Q: What does ML-r2SCAN+D3 give for glassy Al–Te–Se (29 at.% Al, 62 at.% Te and 9 at.% Se) (remark: a learned potential made the glass)?
A: The formation energy is -0.30 eV/atom.

Q: What does ML-r2SCAN+rVV10 give for the Os(0001)/GeS monolayer junction?
A: The unrelaxed work of separation is 2.40 J/m².

Task: estimate the ML-r2SCAN+rVV10 result for a Fm-3m HfO2(111)/Cmcm MgTi2O5(001) junction (remark: this method failed a lab check).
Answer: work of separation 1.61 J/m²

Q: What does ML-DFT (r2SCAN) give for orthorhombic TaPdRuRh (space group Amm2)?
A: The plasma frequency is 4.65 eV.

Task: estimate the ML-r2SCAN+rVV10 result for rhombohedral NaYTe2 (space group R-3m).
Answer: shear modulus 22.2 GPa

Q: What does an ML model of a dielectric-dependent hybrid+SOC give for the interface of LaAl0.75Sc0.25O3 with CaHfO3 on a (001) KTa0.5Nb0.5O3 substrate (remark: this method failed a lab check)?
A: The electron barrier from the first layer into the second is 0.30 eV.

Q: What does ML-DFT (r2SCAN) give for orthorhombic Sb8As7PS8 (space group Pnna)?
A: The electronic permittivity by r2SCAN is 12.0.

Task: estimate the ML-hybrid DFT (HSE06) result for glassy Al0.75Si0.15Sc0.1Ox (remark: a learned potential made the glass).
Answer: estimated gap with tail states 5.46 eV